Estimates, from a fitted model

compound | ML-estimated energy gap [eV]
Ca2V2Se2O11 is 3.02
Sm3MnAl0.8Ga0.2O7 is 3.63
K2Ca3C3O9F2 is 6.79
sodium hydrogen phosphoramidate is 6.22
Y2PbS4 (yttrium lead sulfide) is 2.00
Ca3In2P4 (calcium indium phosphide) is 1.48
EuSe0.8Te0.2 is 2.08
Ba7Ge5S15 is 3.16